# ML estimates for real and hypothetical materials

Fm-3m YSb(100) on C2/m Ga4GeO8(001) by ML-r2SCAN+rVV10 (remark: this method failed a lab check) → interfacial work of separation 1.24 J m⁻²
Ga0.5625In0.4375As/Ga0.9375In0.0625Sb heterostructure on a (110) InAs substrate by ML-HSE06+SOC (remark: this method failed a lab check) → VBO (first layer − the second layer) -0.51 eV